Properties predicted by machine learning.

With ML-r²SCAN+rVV10, we obtain for Ba3TiP4 (C2/m, no. 12) a hole effective mass of 0.90 mₑ.
With ML-r²SCAN, we obtain for CsAgHF6 (Cm, no. 8) a hole effective mass of 8.1 mₑ.
Calculations on Th2S5 (Pbcn, no. 60) with ML-r²SCAN yield a hole effective mass of 0.50 mₑ.
With ML-r²SCAN+rVV10, we obtain for Sr2MnTe3 (Pnma, no. 62) a hole effective mass of 1.74 mₑ.
Calculations on BeSn(PO4)2 (C2/m) with ML-r²SCAN yield a hole effective mass of 2.23 mₑ.
Calculations on Li8Ca2H16Ru2Pt (P1, no. 1) with ML-r²SCAN yield a hole effective mass of 4.9 mₑ.
Calculations on ScZrSbO6 (P-31c, no. 163) with ML-r²SCAN yield a hole effective mass of 3.5 mₑ.
Calculations on CsTl2Sb2Cl9 (P-3m1) with ML-r²SCAN+rVV10 yield a hole effective mass of 1.12 mₑ.
With ML-r²SCAN, we obtain for AgBi2NbO6 (P21/c, no. 14) a hole effective mass of 2.51 mₑ.
With ML-r²SCAN, we obtain for Rb3Na3DyPt4F25 (Pbcn, no. 60) a hole effective mass of 21.8 mₑ.
With ML-r²SCAN+U, we obtain for Mn13Al4Sb2Ge2O28 (C2/c, no. 15) a hole effective mass of 11.0 mₑ.
With ML-r²SCAN, we obtain for Na2SrSiF8 (I-4, no. 82) a hole effective mass of 16.0 mₑ.
With ML-r²SCAN+rVV10, we obtain for Na2Si(OH)6 (R-3) a hole effective mass of 8.8 mₑ.
With ML-r²SCAN+rVV10, we obtain for ordered CsI0.625Br0.375 (R-3m, no. 166) a hole effective mass of 3.8 mₑ.
With ML-r²SCAN+rVV10, we obtain for CsNa2GdBr6 (R3, no. 146) a hole effective mass of 7.4 mₑ.
Calculations on Sn5Te4O (Cc, no. 9) with ML-r²SCAN+rVV10 yield a hole effective mass of 0.254 mₑ.
Calculations on BaMgMnS3 (Cmcm, no. 63) with ML-r²SCAN yield a hole effective mass of 3.21 mₑ.
With ML-r²SCAN, we obtain for GaZr2TaO8 (P-6, no. 174) a hole effective mass of 3.06 mₑ.
Calculations on CaMg3ZnCd3S8 (Pmc21, no. 26) with ML-r²SCAN yield a hole effective mass of 1.87 mₑ.
With ML-r²SCAN, we obtain for Rb7HoB28C7N22 (R3m, no. 160) a hole effective mass of 0.82 mₑ.
With ML-r²SCAN, without spin-orbit coupling, averaged at 300 K, over all directions, we obtain for ordered Cs0.5Li1.5Te (C2/m, no. 12) a mean hole effective mass mh* of 1.03 mₑ.
With ML-r²SCAN+rVV10, we obtain for Ba2SiTe2S2 (P21/m, no. 11) a hole effective mass of 0.63 mₑ.
Calculations on La3Mn2Sb3O14 (R-3m, no. 166) with ML-r²SCAN+U yield a hole effective mass of 6.7 mₑ.
With ML-r²SCAN+U, we obtain for CaCrF6 (R-3, no. 148) a hole effective mass of 13.5 mₑ.